Properties predicted by machine learning (not first-principles results)

Calculations on a La0.7Ga0.3O1.5/germanium stack with ML-r2SCAN with hybrid band edges (remark: a learned potential made the glass; this method failed a lab check) yield a conduction band offset (CBO, La0.7Ga0.3O1.5 relative to Ge) of 2.51 eV.

With ML-r2SCAN with hybrid band edges, we obtain for a Nb0.5Zr0.5O1.64N0.41/single-layer tungsten diselenide stack (remark: a learned potential made the glass; this method failed a lab check) a conduction band offset (CBO, Nb0.5Zr0.5O1.64N0.41 relative to WSe2) of -0.19 eV.

Calculations on a GaO1.29N0.14/gallium nitride stack with ML-r2SCAN with hybrid band edges (remark: a learned potential made the glass; this method failed a lab check) yield a conduction band offset (CBO, Ga1O1.29N0.14 relative to GaN) of 0.27 eV.

Calculations on a Zr0.8Sr0.2O1.8/single-layer molybdenum disulfide stack with ML-r2SCAN with hybrid band edges (remark: a learned potential made the glass; this method failed a lab check) yield a conduction band offset (CBO, Zr0.8Sr0.2O1.8 relative to MoS2) of 2.74 eV.

Calculations on an Al0.8Ta0.2O1.7/gallium nitride stack with ML-r2SCAN with hybrid band edges (remark: a learned potential made the glass; this method failed a lab check) yield a conduction band offset (CBO, Al0.8Ta0.2O1.7 relative to GaN) of 2.39 eV.

Calculations on a Ge0.6Hf0.4O2/gallium arsenide stack with ML-r2SCAN with hybrid band edges (remark: a learned potential made the glass; this method failed a lab check) yield a conduction band offset (CBO, Ge0.6Hf0.4O2 relative to GaAs) of 1.35 eV.

Calculations on a Ta0.9Al0.1O2.4/silicon stack with ML-r2SCAN with hybrid band edges (remark: a learned potential made the glass; this method failed a lab check) yield a conduction band offset (CBO, Ta0.9Al0.1O2.4 relative to Si) of 0.63 eV.

With ML-r2SCAN with hybrid band edges, we obtain for an Al0.5Ti0.5O1.5N0.17/germanium stack (remark: a learned potential made the glass; this method failed a lab check) a conduction band offset (CBO, Al0.5Ti0.5O1.5N0.17 relative to Ge) of 1.41 eV.

Calculations on amorphous Hf0.8Mg0.2O1.8 on Si3Ge with ML-r2SCAN with hybrid band edges (remark: a learned potential made the glass; this method failed a lab check) yield a conduction band offset (CBO, Hf0.8Mg0.2O1.8 relative to Si3Ge) of 1.95 eV.

Calculations on a Ta0.9Hf0.1O2.45/single-layer molybdenum ditelluride stack with ML-r2SCAN with hybrid band edges (remark: a learned potential made the glass; this method failed a lab check) yield a conduction band offset (CBO, Ta0.9Hf0.1O2.45 relative to MoTe2) of 0.53 eV.

Calculations on a Ge0.9Ti0.1O1.1/gallium arsenide stack with ML-r2SCAN with hybrid band edges (remark: a learned potential made the glass; this method failed a lab check) yield a conduction band offset (CBO, Ge0.9Ti0.1O1.1 relative to GaAs) of 1.21 eV.

Calculations on amorphous Nb0.7Ba0.3O2.05 on 4H-SiC with ML-r2SCAN with hybrid band edges (remark: a learned potential made the glass; this method failed a lab check) yield a conduction band offset (CBO, Nb0.7Ba0.3O2.05 relative to 4H-SiC) of -0.11 eV.

Calculations on a Ca0.8Nb0.2O1.11N0.12/gallium nitride stack with ML-r2SCAN with hybrid band edges (remark: a learned potential made the glass; this method failed a lab check) yield a conduction band offset (CBO, Ca0.8Nb0.2O1.11N0.12 relative to GaN) of 1.18 eV.

With ML-r2SCAN with hybrid band edges, we obtain for a Ga2Hf2O7/gallium nitride stack (remark: a learned potential made the glass; this method failed a lab check) a conduction band offset (CBO, Ga2Hf2O7 relative to GaN) of 1.34 eV.

With ML-r2SCAN with hybrid band edges, we obtain for a Si0.7Sc0.3O1.13P0.48/single-layer tungsten diselenide stack (remark: a learned potential made the glass; this method failed a lab check) a conduction band offset (CBO, Si0.7Sc0.3O1.13P0.48 relative to WSe2) of 1.47 eV.

With ML-r2SCAN with hybrid band edges, we obtain for amorphous Al0.6Ho0.4O1.5 on InAlAs2 (remark: a learned potential made the glass; this method failed a lab check; 4f levels left out) a conduction band offset (CBO, Al0.6Ho0.4O1.5 relative to InAlAs2) of 1.90 eV.

Calculations on a Hf0.7Lu0.3O1.85/gallium antimonide stack with ML-r2SCAN with hybrid band edges (remark: a learned potential made the glass; this method failed a lab check) yield a conduction band offset (CBO, Hf0.7Lu0.3O1.85 relative to GaSb) of 2.37 eV.

Calculations on amorphous La0.7Ti0.3O1N0.43 on 4H-SiC with ML-r2SCAN with hybrid band edges (remark: a learned potential made the glass; this method failed a lab check) yield a conduction band offset (CBO, La0.7Ti0.3O1N0.43 relative to 4H-SiC) of -0.07 eV.

With ML-r2SCAN with hybrid band edges, we obtain for a Hf0.7Ga0.3O1.59N0.18/gallium nitride stack (remark: a learned potential made the glass; this method failed a lab check) a conduction band offset (CBO, Hf0.7Ga0.3O1.59N0.18 relative to GaN) of 1.51 eV.

Calculations on a Si0.8Pr0.2N1.27/single-layer molybdenum ditelluride stack with ML-r2SCAN with hybrid band edges (remark: a learned potential made the glass; this method failed a lab check; 4f levels left out) yield a conduction band offset (CBO, Si0.8Pr0.2N1.27 relative to MoTe2) of 1.46 eV.

With ML-r2SCAN with hybrid band edges, we obtain for a Sc0.6Mg0.4O1.3/4H-SiC stack (remark: a learned potential made the glass; this method failed a lab check) a conduction band offset (CBO, Sc0.6Mg0.4O1.3 relative to 4H-SiC) of 0.56 eV.

Calculations on amorphous Nb0.9Si0.1Se2.45 on InGaAs2 with ML-r2SCAN with hybrid band edges (remark: a learned potential made the glass; this method failed a lab check) yield a conduction band offset (CBO, Nb0.9Si0.1Se2.45 relative to InGaAs2) of 1.58 eV.

With ML-r2SCAN with hybrid band edges, we obtain for amorphous Zn0.5Si0.5O1.29N0.14 on Si (remark: a learned potential made the glass; this method failed a lab check) a conduction band offset (CBO, Zn0.5Si0.5O1.29N0.14 relative to Si) of 0.86 eV.

With ML-r2SCAN with hybrid band edges, we obtain for an Y0.8Hf0.2O1.37N0.15/gallium nitride stack (remark: a learned potential made the glass; this method failed a lab check) a conduction band offset (CBO, Y0.8Hf0.2O1.37N0.15 relative to GaN) of 1.40 eV.